Surrogate-model predictions

cubic InAs(110)/cubic ZrO2(110)
functional: ML-predicted r2SCAN+rVV10
work of separation: 0.84 J/m²

cubic LuS(100)/hexagonal Nb3S4(10-10)
functional: ML-predicted r2SCAN+rVV10
work of separation: 1.35 J/m²